Machine-learning estimates, not calculations

compound & space group & case & theory & remark & result \\
\hline
Si2N2O & Cmc21 & F_N-Te_N pair & ML-HSE06 & - & stabilization energy of the pair in F_N(+2) + Te_N(+1) → F_N–Te_N(+3) -0.77 eV \\
monoclinic HfO2 & P21/c & N on O's site next to Sc on Hf's site & ML-estimated HSE06 & - & fixed-charge binding energy for N_O(+3) + Sc_Hf(-1) → N_O–Sc_Hf(+2) 1.29 eV \\
diamond & - & carbon vacancy paired with interstitial potassium & estimated HSE06 & shallow levels aren't counted & distance of the +1/0 level below the conduction band 4.39 eV \\
β-SiC & - & single Si vacancy and the Ba-on-C substitution on neighbouring sites & ML-estimated HSE06 & - & binding energy at E_F = the valence band's top 4.95 eV \\
beta-Ga2O3 & C2/m & cobalt interstitial next to an oxygen interstitial & ML-predicted HSE06 & - & charge-conserving binding energy for Co_i(+2) + O_i(0) → Co_i–O_i(+2) 0.26 eV \\
InGaZnO4 & P2/m & Be_In-Mg_In pair, an ordered alloy & estimated HSE06 & shallow levels aren't counted & transition level above valence band (0/-1) 0.87 eV \\
diamond cubic Si & - & defect pair of a substitutional Li impurity and the vanadium interstitial & ML-DFT-HSE06 & - & binding energy (positive = bound) for Li$_\text{Si}^{-1}$ + vanadium$_\text{i}^{+1}$ → (Li$_\text{Si}$-vanadium$_\text{i}$)$^{0}$ 1.84 eV \\
bixbyite In2O3 & Ia-3 & interstitial Na as a nearest neighbour of substitutional S on the O site & ML-predicted HSE06 & - & binding energy at E_F = the conduction band's bottom 0.06 eV \\
ZnSe & F-43m & migration of interstitial phosphorus, zinc-blende, charge +3 & ML-estimated r2SCAN & - & energy barrier for diffusion (excluding formation) 1.07 eV \\
wurtzite GaN & - & nearest-neighbor pair of a F_i interstitial and Hf in place of one Ga atom & ML-HSE06 & - & binding energy of the 0 complex 1.03 eV \\
CdTe & F-43m & +1 state of interstitial Ti, zinc-blende & surrogate r2SCAN & - & migration barrier 1.06 eV \\
hexagonal La2O3 & P-3m1 & B_La-Ni_i complex & ML-predicted HSE06 & shallow levels aren't counted & (+4/+3) level measured from the valence band maximum 0.34 eV \\
α-Al2O3 & - & substitutional Ga on the Al site directly beside the Na_i defect & ML-estimated HSE06 & shallow levels aren't counted & transition level above valence band (+1/-1) 6.71 eV \\
alpha-quartz SiO2 & P3221 & one Li atom in an interstitial position adjacent to substitutional Sc on the Si site & ML-HSE06 & shallow levels aren't counted & transition level above valence band (+1/0) 0.57 eV \\
germanium & - & hydrogen on the germanium site beside arsenic replacing a germanium atom & surrogate HSE06 & - & binding energy (positive if they attract) (between neutral defects) 1.6 eV \\
bulk hexagonal BN & - & Cl-on-N substitution immediately neighbouring a single O atom replacing N & ML-HSE06 & shallow levels aren't counted & position of the 0/-1 level above the VBM 4.6 eV \\